Estimated by a model fitted to DFT

When a Mo$_{\mathrm{Hf}}$-Sr$_{\mathrm{Hf}}$ pair in monoclinic HfO$_2$ is calculated with estimated HSE06 (remark: shallow levels aren't counted), the (-2/-1) CTL above the VBM is 3.75 eV. When a F$_{\mathrm{O}}$-K$_{\mathrm{i}}$ pair in monoclinic ZrO$_2$ [No. 14] is calculated with ML-HSE06, the E$_{bind}$ (F$_{\mathrm{O}}^{×}$ + K$_{\mathrm{i}}^{×}$ -> (F$_{\mathrm{O}}$-K$_{\mathrm{i}}$)$^{×}$, positive if bound) is 0.43 eV. We ran ML-predicted HSE06 on C on O's site next to Mn on Hf's site in HfZrO4 [Pc] (an ordered alloy) (remark: shallow levels aren't counted) and found that its (-5/-4) CTL above the VBM is 5.12 eV. We ran ML-estimated HSE06 on an Ag$_{\mathrm{Al}}$-Li$_{\mathrm{i}}$ pair in alpha-Al$_2$O$_3$ [No. 167] and found that its E$_{bind}$ (Ag$_{\mathrm{Al}}$′′ + Li$_{\mathrm{i}}^{•}$ -> (Ag$_{\mathrm{Al}}$-Li$_{\mathrm{i}}$)′, positive if bound) is 1.32 eV. When a Sn$_{\mathrm{C}}$-Co$_{\mathrm{i}}$ pair in diamond (C) is calculated with surrogate HSE06, the E$_{bind}$ (p-type limit, E$_F$ = E$_v$, positive if bound) is -0.07 eV. When migration of the Sn$_{\mathrm{N}}$–V$_{\mathrm{N}}$ pair in rock salt ZrN [No. 225] is calculated with estimated r²SCAN, the migration barrier is 4.24 eV. We ran ML-HSE06 on a Ga$_{\mathrm{Si}}$-Pd$_{\mathrm{Si}}$ pair in zinc blende SiGe [No. 216] (ordered alloy) (remark: shallow levels aren't counted) and found that its (-2/-1) CTL above the VBM is 0.76 eV. When a S$_{\mathrm{O}}$-Fe$_{\mathrm{i}}$ pair in beta-Ga$_2$O$_3$ [No. 12] is calculated with ML-HSE06 (remark: shallow levels aren't counted), the (+2/+4) CTL above the VBM is 1.12 eV. We ran ML-estimated HSE06 on a F$_{\mathrm{O}}$-Se$_{\mathrm{O}}$ pair in cubic Y$_2$O$_3$ [No. 206] and found that its E$_{bind}$ (neutral pair from neutral constituents, positive if bound) is 0.34 eV. We ran ML-HSE06 on a S$_{\mathrm{O}}$-F$_{\mathrm{i}}$ pair in cubic Sc$_2$O$_3$ [No. 206] (remark: shallow levels aren't counted) and found that its (+1/+3) CTL above the VBM is 1.58 eV. When a Fe$_{\mathrm{Zn}}$-Na$_{\mathrm{Zn}}$ pair in ZnO is calculated with ML-estimated HSE06, the E$_{bind}$ (Fe$_{\mathrm{Zn}}^{•}$ + Na$_{\mathrm{Zn}}$′ -> (Fe$_{\mathrm{Zn}}$-Na$_{\mathrm{Zn}}$)$^{×}$, positive if bound) is 0.63 eV. We ran estimated HSE06 on Be on Si's site next to Ga on Si's site in α-quartz SiO2 [P3221] and found that its E$_{bind}$ (n-type limit, E$_F$ = E$_c$, positive if bound) is -2.01 eV. We ran ML-predicted HSE06 on an Ag$_{\mathrm{Si}}$-Si$_{\mathrm{N}}$ pair in beta-Si$_3$N$_4$ [No. 176] and found that its E$_{bind}$ (Ag$_{\mathrm{Si}}^{×}$ + Si$_{\mathrm{N}}^{•}$ -> (Ag$_{\mathrm{Si}}$-Si$_{\mathrm{N}}$)$^{•}$, positive if bound) is 5.42 eV. When an Ag$_{\mathrm{Si}}$-Cu$_{\mathrm{i}}$ pair in Si is calculated with ML-HSE06 (remark: shallow levels aren't counted), the (0/+1) CTL above the VBM is 0.41 eV. When migration of the Na$_{\mathrm{B}}$–V$_{\mathrm{B}}$ pair in zinc blende BAs [No. 216] (charge state -3) is calculated with estimated r²SCAN, the migration barrier is 3.83 eV. We ran surrogate HSE06 on Nb on Al's site next to O on N's site in wurtzite AlN [P63mc] and found that its E$_{bind}$ (Nb$_{\mathrm{Al}}$′ + O$_{\mathrm{N}}^{•}$ -> (Nb$_{\mathrm{Al}}$-O$_{\mathrm{N}}$)$^{×}$, positive if bound) is 1.32 eV. We ran ML-HSE06 on Ag on Ga's site next to Te on As's site in CuAu-I ordered InGaAs2 [P-4m2] (an ordered alloy) and found that its E$_{bind}$ (Ag$_{\mathrm{Ga}}$′′ + Te$_{\mathrm{As}}^{•}$ -> (Ag$_{\mathrm{Ga}}$-Te$_{\mathrm{As}}$)′, positive if bound) is 0.75 eV. When migration of the N$_{\mathrm{As}}$–V$_{\mathrm{As}}$ pair in AlAs (charge state +1) is calculated with ML-estimated r²SCAN, the migration barrier is 2.63 eV. When an Al$_{\mathrm{B}}$-Na$_{\mathrm{B}}$ pair in cubic BN [No. 216] is calculated with ML-estimated HSE06, the E$_{bind}$ (neutral pair from neutral constituents, positive if bound) is 0.54 eV. We ran estimated HSE06 on a Lu$_{\mathrm{Hf}}$-Ti$_{\mathrm{Hf}}$ pair in tetragonal HfSiO$_4$ [No. 141] and found that its E$_{bind}$ (Lu$_{\mathrm{Hf}}$′ + Ti$_{\mathrm{Hf}}$′′ -> (Lu$_{\mathrm{Hf}}$-Ti$_{\mathrm{Hf}}$)′′′, positive if bound) is -0.57 eV. We ran estimated HSE06 on a Si$_{\mathrm{Ge}}$-Cl$_{\mathrm{i}}$ pair in α-quartz GeO$_2$ [No. 152] (remark: shallow levels aren't counted) and found that its (-1/0) CTL above the VBM is 3.61 eV. We ran ML-HSE06 on Re on Sn's site next to Se on O's site in rutile SnO2 [P42/mnm] and found that its E$_{bind}$ (Re$_{\mathrm{Sn}}^{••}$ + Se$_{\mathrm{O}}^{×}$ -> (Re$_{\mathrm{Sn}}$-Se$_{\mathrm{O}}$)$^{••}$, positive if bound) is 0.19 eV. We ran surrogate r²SCAN on migration of the Ca$_{\mathrm{Ag}}$–V$_{\mathrm{Ag}}$ pair in Ag and found that its migration barrier is 0.97 eV. We ran ML-predicted HSE06 on an Ag$_{\mathrm{W}}$-Li$_{\mathrm{W}}$ pair in 2H-WS$_2$ [No. 194] and found that its E$_{bind}$ (p-type limit, E$_F$ = E$_v$, positive if bound) is 1.44 eV. When a Be$_{\mathrm{Ga}}$-Ta$_{\mathrm{Ga}}$ pair in GaN is calculated with estimated HSE06, the E$_{bind}$ (E$_F$ = E$_v$ + E$_g$/2, positive if bound) is 1.09 eV. When migration of the N$_{\mathrm{S}}$–V$_{\mathrm{S}}$ pair in zinc blende ZnS [No. 216] (charge state -1) is calculated with ML-predicted r²SCAN, the migration barrier is 2.61 eV. When migration of the Ta$_{\mathrm{Ga}}$–V$_{\mathrm{Ga}}$ pair in GaAs (charge state -1) is calculated with ML-estimated r²SCAN, the migration barrier is 2.03 eV. When a B$_{\mathrm{Ga}}$-H$_{\mathrm{i}}$ pair in GaSb is calculated with surrogate HSE06, the E$_{bind}$ (p-type limit, E$_F$ = E$_v$, positive if bound) is 0.34 eV. When an Al$_{\mathrm{C}}$-B$_{\mathrm{C}}$ pair in 4H-SiC is calculated with ML-estimated HSE06, the E$_{bind}$ (Al$_{\mathrm{C}}^{×}$ + B$_{\mathrm{C}}$′ -> (Al$_{\mathrm{C}}$-B$_{\mathrm{C}}$)′, positive if bound) is 0.45 eV. We ran ML-predicted HSE06 on a Br$_{\mathrm{O}}$-Br$_{\mathrm{O}}$ pair in anatase (TiO$_2$) (remark: shallow levels aren't counted) and found that its (+2/+4) CTL above the VBM is 1.02 eV. We ran estimated r²SCAN on diffusion of interstitial iodine in garnet Y$_3$Al$_5$O$_{12}$ [No. 230] (charge state +1) and found that its migration barrier is 0.73 eV. When Ga migration by the interstitial mechanism in LaAlO3 [R-3c] (rhombohedral, charge +3) is calculated with surrogate r²SCAN, the migration barrier is 0.91 eV.